Estimated by a model fitted to DFT

At the ML-estimated HSE06 level, Fe on La's site next to Zn on La's site in hexagonal La2O3 shows a charge-conserving binding energy for Fe_La(+1) + Zn_La(+1) → Fe_La–Zn_La(+2) of 0.52 eV. According to estimated HSE06, the H interstitial immediately neighbouring the Re-on-Ga substitution in wurtzite GaN has a binding energy at E_F = mid-gap of -0.08 eV. According to surrogate HSE06, a lanthanum atom occupying a hafnium site paired with an oxygen atom at an interstitial site in monoclinic HfO2 has a binding energy at E_F = the conduction band's bottom of 0.17 eV. According to ML-predicted HSE06, the Pd_Si-V_Si complex in c-Si has a binding energy (positive if they attract) (Pd_Si(0) + v_Si(-1) → Pd_Si–v_Si(-1)) of 3.07 eV. At the ML-estimated HSE06 level, the 1NN complex of Si at a site normally held by As with the Br_As substitutional defect in zinc-blende GaAs shows a Fermi-level-dependent binding energy at the valence band's top of 0.55 eV. According to ML-predicted HSE06, the Ca_Sn substitutional defect paired with substitutional La on the Sn site at nearest-neighbour distance in rutile SnO2 [P42/mnm] has a binding energy of the neutral pair of 1.4 eV. At the surrogate HSE06 level, W on In's site next to interstitial Ni in CuAu-I ordered InGaAs2 (an ordered alloy) shows a pair binding energy at total charge +1 of 0.24 eV. At the ML-estimated HSE06 level, a complex of magnesium at a carbon site and interstitial cobalt in diamond shows a pair binding energy (Mg_C(-1) + Co_i(+1) → Mg_C–Co_i(0)) of 3.24 eV.